ML-r2SCAN with HSE06 band edges predicts that a native O interstitial in CaSiO3 [I41/a, no. 88] (in the growth limit that most favours this defect) (remark: further charges may be stable) has a formation energy (charge -1, Fermi level at VBM) of 5.79 eV.
ML-r2SCAN+rVV10 predicts that HfIn4Bi2 [Cmmm, no. 65] has a universal elastic anisotropy (A_U) of 2.30.
ML-r2SCAN+U predicts that CuSb2F12 [P-1, no. 2] has a largest phonon frequency in the Brillouin zone of 713 cm⁻¹.
ML-r2SCAN+rVV10 gives Ca5Ce3F [I4/mcm, no. 140] a transverse contraction ratio of 0.244.
ML-r2SCAN gives Sr2Ag2In [C2/c, no. 15] a small-sphere absorption in water over the 700–1350 nm range of 5.11 μm²/μm³.
ML-r2SCAN predicts that NbV4B6 [Cmmm, no. 65] has an ε_2^inter(0.5 eV) of 68.
ML-r2SCAN+rVV10 with HSE06 band edges predicts that Sn on In's site in In8As7P [F-43m] (in the growth that favours it most) (remark: further charges may be stable) has a formation energy (charge +1, Fermi level at VBM) of -0.54 eV.
ML-r2SCAN predicts that TbAu4Cu [Cmmm] (remark: 4f moments left out) has an E(lowest non-FM order) − E(FM) of -2 meV per magnetic atom.